Surrogate-model predictions for real and hypothetical materials

Crystal & Space group & System & Theory & Surface energy [J/m2] \\
\hline
Ni7Ge4 & Cmcm & (010) surface & ML-r2SCAN & 1.53 \\
Lu15ScO24 & C2 & (010) surface & ML-r2SCAN & 1.52 \\
ScMn$_{2}$Al$_{9}$B$_{6}$Mo$_{2}$ (10-14) surface & R-3m & - & ML-r2SCAN & 1.88 \\
LuIn$_{3}$P$_{4}$ (331) surface & P-43m & - & ML-r2SCAN+rVV10 & 0.97 \\